Estimates from a network trained on simulations for materials that may not exist (not simulated directly)

We ran ML-r2SCAN on the Cu host with F solute at T = 400 K and found that its grain boundary segregation free energy is -1.01 eV.
When the Ag host with Zr solute at T = 600 K is calculated with ML-r2SCAN, the grain boundary segregation free energy is -0.14 eV.